Machine-learning estimates, not calculations

When K at a site normally held by Si and Sc at a site normally held by Si on neighbouring sites in 4H-SiC is calculated with ML-estimated HSE06 (remark: shallow levels aren't counted), the distance of the -1/-2 level below the conduction band is 1.8 eV.
We ran ML-HSE06 on a nearest-neighbor pair of an O interstitial and substitutional N on the O sublattice in monoclinic ZrO2 (P21/c) (remark: shallow levels aren't counted) and found that its CBM-referenced depth of ε(-1/-3) is 2.32 eV.
When a nearest-neighbor pair of a K_i interstitial and substitutional Si on the O sublattice in o-HfO2 (Pca21) is calculated with ML-estimated HSE06 (remark: shallow levels aren't counted), the charge transition level (-1/-3) below the conduction band minimum is 0.26 eV.
We ran surrogate HSE06 on Sn on the In sublattice and the N_i defect side by side in bixbyite In2O3 (remark: shallow levels aren't counted) and found that its charge transition level (+3/+2) below the conduction band minimum is 1.69 eV.
We ran surrogate HSE06 on C at a site normally held by Si and substitutional Mg on the Si site side by side in beta-Si3N4 (P63/m) (remark: shallow levels aren't counted) and found that its depth of the -1/-2 level below the CBM is 3.79 eV.
When Al on Ga's site next to Ga on As's site in zinc-blende GaAs is calculated with ML-estimated HSE06 (remark: shallow levels aren't counted), the energy of the -1/-2 transition below the conduction band bottom is 0.48 eV.
We ran estimated HSE06 on Ga on the Zn sublattice with substitutional Ag on the Zn site as its nearest neighbour in zinc-blende ZnS (remark: shallow levels aren't counted) and found that its transition level below conduction band (+1/0) is 3.12 eV.
We ran ML-predicted HSE06 on Si on Zr's site next to Zn on Zr's site in Hf0.5Zr0.5O2 in hafnia's polar orthorhombic form, with Hf and Zr in alternate (001) planes (remark: shallow levels aren't counted) and found that its 0/-1 transition level relative to the CBM (downward) is 4.31 eV.
We ran surrogate HSE06 on the F_i defect as a nearest neighbour of the S_N substitutional defect in wurtzite GaN (remark: shallow levels aren't counted) and found that its transition level below conduction band (+2/0) is 2.94 eV.
We ran surrogate HSE06 on the Be_i-Cr_i pair in θ-Al2O3 (remark: shallow levels aren't counted) and found that its +5/+4 thermodynamic level below the CBM is 6.13 eV.
We ran ML-predicted HSE06 on rhenium in place of one indium atom beside substitutional lanthanum on the indium sublattice in InGaZnO4 (P2/m) (an ordered alloy) (remark: shallow levels aren't counted) and found that its CBM-referenced depth of ε(+1/0) is 0.07 eV.
We ran ML-HSE06 on Li at a B site beside Be replacing a B atom in zinc-blende BAs (remark: shallow levels aren't counted) and found that its distance of the -2/-3 level below the conduction band is 0.32 eV.